NaBa2AcTe4 (space group P2/m, #10) by ML-r2SCAN + SOC -> VB spin-splitting coefficient α 0.000 eV Å
Fr2Cd3(TeO3)4 (space group P-1) by ML-r2SCAN + SOC -> VB spin-splitting coefficient α 0.000 eV Å
RbNaThCl6 (space group P-31c, #163) by ML-r2SCAN + SOC -> VB spin-splitting coefficient α 0.000 eV Å
sodium trifluoroberyllate (space group C2/c, #15) by ML-r2SCAN + SOC -> VB spin-splitting coefficient α 0.000 eV Å
LiAlTe2O8 (space group C2/c) by ML-r2SCAN + SOC -> VB spin-splitting coefficient α 0.000 eV Å
Mg3(BO3)(OH)2F (space group Pm, #6) by ML-r2SCAN + SOC -> VB spin-splitting coefficient α 0.040 eV Å
BaBi2O4 (space group C2/m) by ML-r2SCAN + SOC -> VB spin-splitting coefficient α 0.000 eV Å
N5H3BrSe2 (space group P21/c, #14) by ML-r2SCAN + SOC -> VB spin-splitting coefficient α 0.000 eV Å